Estimated by a model fitted to DFT

monoclinic ZrO2 (P21/c), N on O's site next to interstitial O / ML-predicted DFT-HSE06 / binding energy (energy released on pairing) for N_{O}⁻ + Oᵢ⁰ ⇌ (N_{O}-Oᵢ)⁻: 0.54 eV
2H-WSe₂ (No. 194), pair made of a Ti dopant on a W site and an O dopant on a Se site / ML-predicted DFT-HSE06 / binding energy (energy released on pairing) for neutral defects: 0.4 eV
zircon (ZrSiO₄), pair made of a Se dopant on an O site and a Cl dopant on an O site / surrogate DFT-HSE06 (remark: shallow levels aren't counted) / (2+/+) thermodynamic transition level above the valence band edge: 1.21 eV
c-BN, pair made of a K interstitial defect and a Sr dopant on a B site / ML-DFT-HSE06 / binding energy (energy released on pairing) for Sr_{B}⁺ + Kᵢ⁺ ⇌ (Sr_{B}-Kᵢ)²⁺: 0.21 eV
monoclinic HfO2 (P21/c), Nb on Hf's site next to interstitial Mn / estimated DFT-HSE06 (remark: shallow levels aren't counted) / (3+/2+) thermodynamic transition level above the valence band edge: 2.4 eV
cubic BAs (F-43m), Cl on As's site next to Mg on B's site / surrogate DFT-HSE06 (remark: shallow levels aren't counted) / (+/0) thermodynamic transition level below the conduction band edge: 0.64 eV
cuprite Cu₂O (No. 224), Zn hopping between interstitial positions, doubly positive / surrogate DFT-r2SCAN / migration barrier: 0.32 eV
wurtzite GaN, pair made of a P dopant on a Ga site and a Hf dopant on a Ga site / ML-predicted DFT-HSE06 (remark: shallow levels aren't counted) / (3+/+) thermodynamic transition level above the valence band edge: 2.33 eV
diamond-cubic Si (No. 227), diffusion of Si-site Pt via Si vacancies, doubly positive / ML-DFT-r2SCAN / migration barrier: 1.53 eV
3C-SiC, pair made of a missing Si atom and a P dopant on a C site / ML-DFT-HSE06 / binding energy (energy released on pairing) for neutral defects: 3.33 eV
2H-MoS2 (P63/mmc), Fe on Mo's site next to Ga on S's site / ML-DFT-HSE06 (remark: shallow levels aren't counted) / (+/0) thermodynamic transition level above the valence band edge: 0.32 eV
alpha-quartz SiO₂, pair made of a Be interstitial defect and a B dopant on a Si site / ML-predicted DFT-HSE06 (remark: shallow levels aren't counted) / (+/-) thermodynamic transition level above the valence band edge: 6.47 eV
monoclinic ordered Hf₀.₅Zr₀.₅O₂ (No. 7), pair made of a N interstitial defect and a Zn dopant on a Hf site, chemically ordered alloy / ML-DFT-HSE06 (remark: shallow levels aren't counted) / (+/0) thermodynamic transition level above the valence band edge: 1.75 eV
beta-Si3N4 (P63/m), S on N's site next to interstitial H / ML-estimated DFT-HSE06 (remark: shallow levels aren't counted) / (0/2-) thermodynamic transition level above the valence band edge: 5.2 eV
CaF2 (Fm-3m), Ta on Ca's site next to a vacancy of F / ML-DFT-HSE06 / binding energy (energy released on pairing) for Ta_{Ca}²⁻ + V_{F}⁻ ⇌ (Ta_{Ca}-V_{F})³⁻: 0.79 eV
anatase TiO2 (I41/amd), Cu on Ti's site next to Sn on Ti's site / ML-estimated DFT-HSE06 (remark: shallow levels aren't counted) / (0/-) thermodynamic transition level above the valence band edge: 1.02 eV